Approximate values from a learned model for materials that may not exist

Formula; Symmetry; Case; Functional; Remark; Result
Mg2Cd3Te5; I-4m2; Cd-on-Te antisite, in the growth limit that most favours this defect; ML-r²SCAN+rVV10 with HSE06 band edges; further charges may be stable; formation energy for EF in the middle of the band gap 2.3 eV
Na8SnO6; R-3; Sn_{i} migration, ion charge: 3, path: the easiest; ML-HSE06 on a learned potential's paths; -; Em 1.1 eV
Ho4Sb3Te; Pm-3m; (100) facet; ML-RPBE; -; surface energy per unit area 0.4 J/m²
Al4As2S3; P-1; -; ML-r²SCAN+rVV10; -; bulk modulus B0 43 GPa
InP(111)B [F-43m]/MgBr2(0001) [P-3m1]; -; -; ML-r²SCAN+rVV10 with HSE06 band edges; -; valence band offset of InP with respect to MgBr2 3.4 eV
CdxZn1−xO (x = 0.125)/In0.25Al0.375Ga0.375N interface, coherently strained to (10−10)-oriented GaN; -; -; ML-HSE06+SOC; this method failed a lab check; conduction band offset of In0.25Al0.375Ga0.375N with respect to Cd0.125Zn0.875O 0.4 eV
Ce3Hf4Zn2Ge6O28; I-4m2; -; ML-HSE06; -; estimated band gap Eg 3.3 eV
Dy2Ti2O3; R-3m; -; ML-r2SCAN; -; modulus of rigidity 86 GPa
CuAu(101) on PbWO4(001) (scheelite structure); -; -; ML-r²SCAN+rVV10 with HSE06 band edges; -; φBn 1.5 eV
CaZn4S5; P3m1; vacancy on the S sublattice, in the growth limit that most favours this defect; ML-r²SCAN with HSE06 band edges; further charges may be stable; formation energy for EF in the middle of the band gap 1.2 eV
BiPtSbO6; P-31c; -; ML-r2SCAN; without LO-TO splitting; highest-frequency Γ mode without LO–TO splitting 666 cm⁻¹
a-HfSiO4/AlMg interface, interfacial oxygen 2 nm⁻²; -; -; ML-r2SCAN; a learned potential made the glass; unrelaxed interfacial separation energy per unit area 1.7 J/m²
Mg3CoPd2Sn3; P-62m; neutral vacancy on the Mg sublattice, Mg-rich growth conditions; ML-r2SCAN; -; defect formation energy 1.3 eV
WZr on amorphous Al2O3 with 2 O/nm² between them; -; -; ML-r2SCAN; "a learned potential made the glass; this method failed a lab check"; WF_eff 3.8 eV
ZnGdPt2; P4/mmm; -; ML-r2SCAN; -; estimated band gap Eg 0.0 eV
Cu4Ge7B3P13; I-4m2; P-on-Ge antisite; ML-HSE06; further charges may be stable; (+/0) defect level above the top of the valence band 0.9 eV